| Formula | Symmetry | Theory | Modulus of rigidity (G) [GPa] |
|---|---|---|---|
| Li2Ca4BeSi2O6 | P3 | ML-DFT-r2SCAN | 60 |